Machine-learning estimates, not calculations

gallium arsenide (110) covered by lithium orthoniobate (110) was studied in estimated r2SCAN+rVV10, where its interfacial work of separation equals 0.54 J/m^2.
Within estimated r2SCAN+rVV10, bismuth silicon oxide (100) covered by palladium(100) (remark: this method failed a lab check: work of separation) is found to have an interfacial work of separation of 1.43 J/m^2.
MgPd(110) covered by Pd7Se4(010) was studied in estimated r2SCAN+rVV10, where its interfacial work of separation equals 2.13 J/m^2.
Within estimated r2SCAN+rVV10, magnesium orthogermanate (111) covered by tantalum dioxide (101) (remark: this method failed a lab check: work of separation) is found to have an interfacial work of separation of 3.06 J/m^2.
actinium(100) covered by chromium tetraboride (101) was studied in estimated r2SCAN+rVV10, where its interfacial work of separation equals 2.95 J/m^2.
Within estimated r2SCAN+rVV10, potassium fluoride (100) covered by lead(100) (remark: this method failed a lab check: work of separation) is found to have an interfacial work of separation of 0.21 J/m^2.
Within estimated r2SCAN+rVV10, cubic niobium nitride (100) covered by zirconium carbide (100) is found to have an interfacial work of separation of 1.63 J/m^2.
Nb5Te4(110) covered by zinc(0001) was studied in estimated r2SCAN+rVV10, where its interfacial work of separation equals 0.82 J/m^2.
Within estimated r2SCAN+rVV10, TiW(110) [bcc (110)] covered by Ta5N6(0001) is found to have an interfacial work of separation of 2.76 J/m^2.
Ba2PdF6(100) covered by ruthenium diphosphide (101) was studied in estimated r2SCAN+rVV10, where its interfacial work of separation equals 1.07 J/m^2.
Within estimated r2SCAN+rVV10, NbIr(100) covered by aluminum(111) is found to have an interfacial work of separation of 4.66 J/m^2.
silver(100) covered by α-W(100) was studied in estimated r2SCAN+rVV10, where its interfacial work of separation equals 2.94 J/m^2.
Within estimated r2SCAN+rVV10, tantalum(110) covered by VIr3(111) is found to have an interfacial work of separation of 5.86 J/m^2.
monoclinic HZO(001) [ferroelectric hafnia (100)] covered by iron monostannide (20-21) was studied in estimated r2SCAN+rVV10 (remark: this method failed a lab check: work of separation), where its interfacial work of separation equals 0.77 J/m^2.
Within estimated r2SCAN+rVV10, boron phosphide (100) covered by Ti3InN(100) (remark: this method failed a lab check: work of separation) is found to have an interfacial work of separation of 3.69 J/m^2.
Within estimated r2SCAN+rVV10, calcium chloride (010) covered by Ir3Ge7(110) (remark: this method failed a lab check: work of separation) is found to have an interfacial work of separation of 0.75 J/m^2.
magnesium titanate (01-12) covered by tantalum dioxide (100) was studied in estimated r2SCAN+rVV10 (remark: this method failed a lab check: work of separation), where its interfacial work of separation equals 2.36 J/m^2.
Within estimated r2SCAN+rVV10, P4/mmm CoPt(001) on R-3c Al2O3(0001) (remark: this method failed a lab check: work of separation) is found to have an interfacial work of separation of 1.35 J/m^2.
calcium tungstate (112) covered by silicon(111) was studied in estimated r2SCAN+rVV10, where its interfacial work of separation equals 1.17 J/m^2.
Within estimated r2SCAN+rVV10, Pm-3m CuAu3(111) on P-6m2 NbN(10-10) is found to have an interfacial work of separation of 1.42 J/m^2.
Within estimated r2SCAN+rVV10, an iron(110) coating on Y-terminated yttrium diboride (0001) (remark: this method has passed no lab check, and failed one on pairs that react) is found to have an interfacial work of separation of 3.24 J/m^2.
Within estimated r2SCAN+rVV10, P63/mmc Zr2InN(0001) on R-3m Bi2GeTe4(0001) (remark: this method failed a lab check: work of separation) is found to have an interfacial work of separation of 2.34 J/m^2.
Cu3Au(100) covered by Ta3AlC2(0001) was studied in estimated r2SCAN+rVV10, where its interfacial work of separation equals 4.58 J/m^2.
Within estimated r2SCAN+rVV10, Nb2Se3(10-1) covered by manganese aluminum (001) is found to have an interfacial work of separation of 1.57 J/m^2.
Within estimated r2SCAN+rVV10, KDyS2(10-11) covered by Bi3Se4(0001) (remark: this method failed a lab check: work of separation) is found to have an interfacial work of separation of 0.38 J/m^2.
Within estimated r2SCAN+rVV10, Cmcm SrSn(010) on P63mc PbI2(0001) [4H polytype] (remark: this method failed a lab check: work of separation) is found to have an interfacial work of separation of 0.37 J/m^2.
Within estimated r2SCAN+rVV10, platinum diarsenide (110) covered by tantalum phosphide (101) (remark: this method failed a lab check: work of separation) is found to have an interfacial work of separation of 2.75 J/m^2.
Within estimated r2SCAN+rVV10, Rh(111) on VB(111) (CrB structure) (remark: this method has passed no lab check, and failed one on pairs that react) is found to have an interfacial work of separation of 5.15 J/m^2.
iron palladium (001) covered by Ru5Si3(010) was studied in estimated r2SCAN+rVV10, where its interfacial work of separation equals 4.84 J/m^2.
Within estimated r2SCAN+rVV10, Ti3InN(111) covered by V3B4(001) is found to have an interfacial work of separation of 4.37 J/m^2.
Within estimated r2SCAN+rVV10, zirconium disilicide (010) covered by thorium mononitride (100) is found to have an interfacial work of separation of 3.78 J/m^2.
Within estimated r2SCAN+rVV10, Fd-3m C(100) on I-42m NiSi3P4(100) is found to have an interfacial work of separation of 2.02 J/m^2.